Properties predicted by machine learning for known or invented materials (not first-principles results):

| formula | space group | functional | bulk over shear modulus |
|---|---|---|---|
| TePt₄Rh₄ | P6/mmm | ML-r2SCAN meta-GGA | 3.62 |
| Sc₂Pd₄AlSn | C2/m | ML-r2SCAN meta-GGA | 3.35 |
| RaCaInTaO₆ | F4̄3m | ML-r2SCAN meta-GGA | 1.94 |
| Zr4Rh3Pt | Pm | ML-r2SCAN meta-GGA | 4.07 |
| ZnSbSe | Cm | ML-r2SCAN+rVV10 | 2.11 |
| MgIn₂SeS₃ | P1 | ML-r2SCAN+rVV10 | 2.15 |
| Sr6Hg2Ge5Te2O24 | Pnma | ML-r2SCAN meta-GGA | 2.03 |
| NaAgN₂ | P4/mmm | ML-r2SCAN meta-GGA | 2.03 |
| Ti₈NiGe₂Pd | P6₃22 | ML-r2SCAN meta-GGA | 2.30 |
| Ge₂₈Pd | I4̄3m | ML-r2SCAN meta-GGA | 1.54 |
| NiSi(BO3)2 | Ibam | ML-r2SCAN+U | 1.79 |
| Ag₃GaSiO₅ | P4/n | ML-r2SCAN meta-GGA | 4.59 |